Predictions of a model fitted to DFT for possibly hypothetical materials (not first-principles results)

Within ML-r2SCAN+rVV10, the Ta(110)/N-terminated MoN(112̄0) interface is found to have an interface distance d_int of 0.97 Å. Within ML-r2SCAN+rVV10, CdS(110) [F4̄3m] with a Rb₂PtS₂(001) [Immm] overlayer is found to have a closest atomic contact across the interface of 3.30 Å.